# Output of a DFT surrogate (not simulated directly)

compound & symmetry & system & functional & remark & result \\
\hline
Ag₄Sr₄Se₂SOF₄ & P4mm & (105) facet, from the bulk band edges & ML-HSE06 & - & ionization energy 4.77 eV \\
Sn₃Ca₂O₈ & P6₃mc & lithium interstitial (Liᵢ) & an ML model of the study of a defect (r2SCAN, against HSE06's band edges) & further charges may be stable & defect's formation energy in mid-gap, under the growth that favours it -0.82 eV \\
monolayer MoS2 on Ni(111) & - & - & ML-r2SCAN+rVV10 & - & unrelaxed work of separation 1.46 J/m² \\
ZnLa₄Te₃ & R-3m & - & ML-r2SCAN & - & estimated band gap 0.00 eV \\
Pd(001)–wurtzite-type AlN(11−20) interface & - & - & ML-r2SCAN+rVV10 with HSE06 band edges & - & electron barrier 3.46 eV \\
β-Ga₂O₃(001) covered by YAg & - & - & ML-r2SCAN & - & interface energy -4.79 J/m² \\
GeSi₇ & P-43m & calcium substituting for germanium (Ca_Ge) & ML-HSE06 & further charges may be stable & transition level above valence band (+1/0) 0.01 eV \\
VS2I2 & C2/m & - & ML-r2SCAN+rVV10 & - & bulk modulus 20.2 GPa \\